Task: estimate the ML-r2SCAN+rVV10 result for a-Zr-Y-Nb-O (cation ratio Zr:Y:Nb = 61:27:12) (remark: a learned potential made the glass).
Answer: Young modulus 128 GPa

Q: What does ML-r2SCAN with HSE06 band edges give for Si-site B (B_Si) in GeSi3O8 in P3_221, no. 154 (in the growth that favours it most) (remark: further charges may be stable)?
A: The defect formation enthalpy with the Fermi energy at midgap is 0.85 eV.